Surrogate-model predictions

compound	symmetry	system	functional	result
α-Al2O3	R-3c	C on the O site beside Be replacing an Al atom	ML-estimated HSE06	neutral binding energy 2.75 eV
ZnTe	F-43m	Hf substituting for Zn and one Na atom in an interstitial position on neighbouring sites	ML-estimated HSE06	charge-neutral pair binding energy 0.23 eV
crystalline InGaZnO4, with Ga and Zn ordered in rows	-	complex of Sn on the Ga site and Y at a Ga site	surrogate HSE06	pair binding energy at total charge +1 0.03 eV
monoclinic HfO2	P21/c	Br_O-V_O pair	estimated HSE06	binding energy (positive if they attract) (between neutral defects) 0.91 eV